Machine-learning estimates, not calculations

Calculations on Ca_Hf-Ti_Hf in ferroelectric orthorhombic HfO2 with surrogate HSE06 yield a pairing energy for Ca_Hf (q = 0) + Ti_Hf (q = 0) -> (Ca_Hf-Ti_Hf) (q = 0) (energy released on pairing) of 0.54 eV.